Surrogate-model predictions for possibly hypothetical materials:

crystal	functional	remark	work of separation [J/m²]
1T-Ta2CS2 bilayer	ML-r²SCAN+rVV10	this method failed a lab check	0.38
bilayer HfCl4O12	ML-r²SCAN+rVV10	this method failed a lab check	0.28
two-layer MnI2	ML-r²SCAN+rVV10	this method failed a lab check	0.20
bilayer Co(OH)2	ML-r²SCAN+rVV10	this method failed a lab check	0.62